Surrogate-model predictions for materials that may not exist.

| Compound | Symmetry | Case | Theory | 90% thermal conductivity accumulation frequency [cm⁻¹] |
|---|---|---|---|---|
| Nd2CoGeO6 | P21/c | at 300 K | ML-r2SCAN+U | 177 |
| hexagonal YN | P-6m2 | T = 300 K | ML-r2SCAN+rVV10 | 205 |
| ScAlWN4 | Cc | at 300 K | ML-r2SCAN+rVV10 | 169 |
| orthorhombic Sr2ZnSb2 | Ibam | T = 300 K | ML-r2SCAN+rVV10 | 96 |
| cubic KRb3Br4O12 | P213 | T = 300 K | ML-r2SCAN | 68.4 |
| tetragonal ZnCrAlS4 | P4/mmm | T = 300 K | ML-r2SCAN | 154 |
| monoclinic Rb4KLiGa2F12 | Cm | T = 300 K | ML-r2SCAN | 175 |
| monoclinic Na2Pt(SeO3)2 | C2/m | T = 300 K | ML-r2SCAN | 189 |
| K2SrTi5Ni2O11 | P213 | at 300 K | ML-r2SCAN+U | 236 |
| Na5NCl2 | Immm | at 300 K | ML-r2SCAN | 228 |
| orthorhombic Ba2Er(CO3)2F3 | Pbcn | T = 300 K | ML-r2SCAN | 109 |
| trigonal Si4GeC3 | P31m | T = 300 K | ML-r2SCAN | 259 |